Crystal	Symmetry	Functional	Estimated bandgap energy [eV]
GeSiSe4	I-4	ML-HSE	2.51
Si18H15ClO3	P2_1, monoclinic	ML-HSE	2.62